Properties predicted by machine learning (not simulated directly):

film of Co₂AlSi₂(0001) [P3̄m1] on Ag₃PS₄(100) [Pmn2₁] by ML-r2SCAN+rVV10 (remark: this method failed a lab check) => interfacial work of separation 1.11 J/m²
tetragonal YO₄Pt₂ [P4₂/mnm], (1 1 0)-oriented surface by ML-r2SCAN meta-GGA => γ_surf 1.25 J/m²
orthorhombic MoBa₂O₅ [P2₁2₁2₁] by ML-r2SCAN+U => elastic shear modulus 35.6 GPa
triclinic InLiTe₃SeO₁₄ [P1̄] by ML-G0W0 with spin-orbit coupling => estimated bandgap 3.67 eV
trigonal NiY₂GeO₆ [P3̄1c] by ML-r2SCAN+U (remark: without LO-TO splitting) => highest phonon wavenumber at q = 0 (without LO–TO splitting) 683 cm^-1
monoclinic PbBiO₅As [C2/m] by ML-HSE06 hybrid DFT => estimated bandgap 3.84 eV
NaNb3Mo2O14 [R32], (0001) surface by ML-r2SCAN meta-GGA => IP 8.22 eV
film of Pd(111) on LaInO₃(001) (orthorhombic perovskite type) by ML-r2SCAN+rVV10 with HSE06 band edges => Schottky barrier height for electrons 2.10 eV